In<sub>3</sub>Al gate electrode on hafnium oxide
functional: ML-r²SCAN
remark: a learned potential made the glass; this method failed a lab check
Φ<sub>m</sub>,eff: 3.74 eV

HgZn<sub>2</sub>Si<sub>3</sub>As<sub>6</sub> [C2], Li on the Hg site (Li<sub>Hg</sub>)
functional: ML-r2SCAN with HSE06 band edges
remark: further charges may be stable
acceptor ionization energy (0/−): 0.01 eV

Pnma hafnium monosilicide (210) deposited on Pm-3m YAg(110), coincidence cell 3
functional: ML-r2SCAN+rVV10
remark: this method failed a lab check
ideal work of separation (W<sub>sep</sub>): 2.43 J m⁻²

Pm-3m ZrRu(110) deposited on Cmce cobalt digermanide (201)
functional: ML-r2SCAN+rVV10
remark: this method failed a lab check
ideal work of separation (W<sub>sep</sub>): 3.57 J m⁻²

LuCuTe<sub>2</sub> [P3m1], temperature: 300
functional: ML-r²SCAN
isotope-pure κ<sub>ph</sub> at T = 300 K, averaged over directions (BTE, r2SCAN): 3.3 W m⁻¹ K⁻¹

SiSn [R3m], interstitial Sn
functional: ML-HSE06
remark: further charges may be stable
(+/0) level relative to the valence band maximum: 0.39 eV

P<sub>12</sub>H<sub>15</sub>ClO<sub>3</sub> [P-1]
functional: ML-r2SCAN+rVV10
conduction-band effective mass: 4.1 m_0

YIn<sub>2</sub>Sn [P4/mmm], (1 1 0) facet
functional: ML-r²SCAN
vacuum work function: 3.86 eV

TiV3Fe4 [P4/mmm], Fe and Ti on each other's sites, charge: 0
functional: ML-r²SCAN
close anti-site pair energy: 0.27 eV

K<sub>3</sub>Mg<sub>4</sub>Ga<sub>4</sub>(NO)F<sub>24</sub>·H<sub>2</sub>O [P1], (1 3 -4) facet
functional: ML-r²SCAN
ionization potential: 7.16 eV

Pd<sub>5</sub>Sb<sub>3</sub> [C2/c], (1 0 1) facet
functional: ML-r²SCAN
vacuum work function: 4.71 eV

Ga<sub>21</sub>Ag<sub>25</sub>Sn<sub>14</sub> [Pmm2]
functional: ML-r²SCAN
plasma frequency: 4.60 eV